Compound  Functional  Remark  Electron barrier [eV]
Pd2B on β-Ga2O3(100)  ML-r2SCAN with HSE06 band edges  this method failed a lab check  0.60
tantalum on aluminum nitride (000-1)  ML-r2SCAN with HSE06 band edges  this method failed a lab check  1.71
titanium trialuminide on β-Ga2O3(100)  ML-r2SCAN with HSE06 band edges  this method failed a lab check  0.01
CaSn3 on Ga2AsSb(110)  ML-r2SCAN with HSE06 band edges  this method failed a lab check  0.14
ZrNi2Ga on aluminum nitride (000-1)  ML-r2SCAN with HSE06 band edges  this method failed a lab check  2.37
La5Si3 on 6H-SiC(000-1)  ML-r2SCAN with HSE06 band edges  this method failed a lab check  1.79
MgEr on α-Ga2O3(0001)  ML-r2SCAN with HSE06 band edges  this method failed a lab check; 4f levels left out  -0.12
PtIn2 on germanium(110)  ML-r2SCAN with HSE06 band edges  this method failed a lab check  0.67
Rh2Sb on gallium arsenide (001)  ML-r2SCAN with HSE06 band edges  this method failed a lab check  0.73
erbium dihydride on gallium nitride (0001)  ML-r2SCAN with HSE06 band edges  this method failed a lab check; 4f levels left out  0.64
ScPd2Ga on AlGaN2(0001)  ML-r2SCAN with HSE06 band edges  this method failed a lab check  1.84
NbCr2 on germanium(001)  ML-r2SCAN with HSE06 band edges  this method failed a lab check  0.51